# Learned estimates of DFT results for materials that may not exist

Calculations on the CuAlO$_2$(01$\bar{1}$2) (delafossite structure)–Cr(110) interface with ML-r2SCAN+rVV10 with HSE06 band edges yield an electron barrier of 1.71 eV. Calculations on HgZnTeSe [R3m, rhombohedral] with ML-r2SCAN+rVV10 yield a mean lattice thermal conductivity with one isotope of each element at 300 K by the Boltzmann equation in r2SCAN of 1.43 W/(m K).